Machine-learning estimates:

ML-r2SCAN+rVV10 predicts that the (001) surface of Hf2O2SeS (P4mm) (from the bulk band edges) has an ionisation energy of 6.63 eV. ML-HSE06 gives ordered Ba0.25Ca0.75O(201) surface (Cmmm, no. 65) (from the bulk band edges) an ionisation energy of 4.33 eV. ML-r2SCAN+rVV10 gives Fr4SF2(102) surface (Cmmm, no. 65) (from the bulk band edges) an ionisation energy of 2.36 eV. ML-r²SCAN gives Co2Hf6O15(010) surface (Ccc2, no. 37) (from the bulk band edges) an ionisation energy of 7.26 eV. ML-r2SCAN+rVV10 predicts that Sr2SiS4(010) surface (P2_1/c, no. 14) (from the bulk band edges) has an ionisation energy of 5.13 eV. ML-r2SCAN+rVV10 predicts that the (010) surface of K3Y2ScS6 (C2/m) (from the bulk band edges) has an ionisation energy of 4.89 eV. ML-HSE06 predicts that the (011) surface of BaSnS3 (P21/c) (from the bulk band edges) has an ionisation energy of 5.78 eV. ML-HSE06 predicts that Zr2Ga2MnS6(001) surface (C2/m, no. 12) (from the bulk band edges) has an ionisation energy of 4.92 eV. ML-r2SCAN+U gives CuGd3O6(10-11) surface (R-3, no. 148) (from the bulk band edges) an ionisation energy of 5.76 eV. ML-r²SCAN gives PbNa2Cs2N3O10(110) surface (P2_1, no. 4) (from the bulk band edges) an ionisation energy of 4.98 eV. ML-r²SCAN predicts that the (102) surface of Sr3SiO5 (P4/ncc) (from the bulk band edges) has an ionisation energy of 3.84 eV. ML-HSE06 predicts that TaSiSe3(40-3) surface (C2/m, no. 12) (from the bulk band edges) has an ionisation energy of 5.24 eV. ML-HSE06 predicts that Au2MgS2(001) surface (C222, no. 21) (from the bulk band edges) has an ionisation energy of 6.24 eV. ML-r²SCAN gives BiNaRbP2S8(001) surface (P-1, no. 2) (from the bulk band edges) an ionisation energy of 5.17 eV. ML-r2SCAN+U gives PbYO4·H2O(001) surface (P-1, no. 2) (from the bulk band edges) an ionisation energy of 6.36 eV. ML-HSE06 gives InBaIO6(0001) surface (P312, no. 149) (from the bulk band edges) an ionisation energy of 5.49 eV. ML-r²SCAN gives ScSr2BaO4F(101) surface (I4/mcm, no. 140) (from the bulk band edges) an ionisation energy of 5.07 eV. ML-HSE06 predicts that Ag2AlO4B(10-1) surface (P2_1/c, no. 14) (from the bulk band edges) has an ionisation energy of 6.81 eV. ML-r²SCAN gives Zn3Bi2O6(110) surface (P-1, no. 2) (from the bulk band edges) an ionisation energy of 5.88 eV. ML-HSE06 gives ScBiK2Te4(20-1) surface (P2/m, no. 10) (from the bulk band edges) an ionisation energy of 4.50 eV. ML-r²SCAN predicts that PbGa2O4(100) surface (Ama2, no. 40) (from the bulk band edges) has an ionisation energy of 7.06 eV. ML-r²SCAN gives ordered Mg0.75Zn0.25Te(210) surface (P-43m, no. 215) (from the bulk band edges) an ionisation energy of 6.24 eV. ML-HSE06 predicts that ScAsSe2S2(011) surface (P-1, no. 2) (from the bulk band edges) has an ionisation energy of 6.69 eV. ML-r2SCAN+U gives MnPbSi2O6(010) surface (C2/c, no. 15) (from the bulk band edges) an ionisation energy of 5.85 eV.